## CaPbTe2 (R-3m)
ML-r2SCAN results
clamped-ion dielectric permittivity ε(∞): 10

## amorphous Y47Ta38Al15 oxynitride with 14% N
an ML model of a learned potential results
ρ_mass: 6.1 g cm⁻³

## Ca6PN5 (P6_3/mcm)
ML-r2SCAN results
shear modulus: 42 GPa

## RaB7AsSe5 (C2/m)
ML-GW (G0W0@HSE06) results
estimated E_gap: 2.9 eV

## amorphous Ge38Nb35Sb27
ML-r2SCAN+rVV10 results
remark: a learned potential made the glass
mass density ρm: 7.0 g cm⁻³

## palladium (Pd), dilute limit of Ru doping
ML-r2SCAN results
E_sol relative to the pure solute element: 0.5 eV

## CdUGeO5 (Pnma)
ML-r2SCAN results
shear modulus: 41 GPa

## HfGa2 deposited on 4H-SiC(0001)
ML-r2SCAN with HSE06 band edges results
remark: this method failed a lab check
n-type Schottky barrier height: 1.1 eV

## rhenium (Re) (P6_3/mmc), dilute limit of Rh doping
ML-r2SCAN results
E_sol relative to the pure solute element: -0.5 eV

## amorphous Ni11Se62Ba27
ML-r2SCAN+rVV10 results
remark: a learned potential made the glass
mass density ρm: 5.1 g cm⁻³

## PbZrxSn1−xO3 (x = 0.25)/BaxSr1−xTiO3 (x = 0.5) heterostructure on BaHf0.75Ti0.25O3(001)
an ML model of a dielectric-dependent hybrid+SOC results
remark: this method failed a lab check
conduction band offset of Ba0.5Sr0.5TiO3 with respect to PbZr0.25Sn0.75O3: -0.5 eV

## Li8USe6 (R-3)
ML-r2SCAN, averaged at 300 K, over all directions results
mean hole effective mass mh*: 9 mₑ

## KTaO3/AgNbO3 heterostructure on KTaO3(001)
an ML model of a dielectric-dependent hybrid+SOC results
remark: this method failed a lab check
valence band offset of KTaO3 with respect to AgNbO3: -0.9 eV

## a-Hf0.5Zr0.36Al0.14O0.291N1.093
ML-r2SCAN results
remark: a learned potential made the glass
low-frequency dielectric constant: 26

## Mn2RhGe (P4/mmm)
ML-r2SCAN results
ħω_p: 3.6 eV

## Ni2In3 deposited on 3C-SiC(001)
ML-r2SCAN results
interfacial energy per unit area (γ_int): 1.8 J/m^2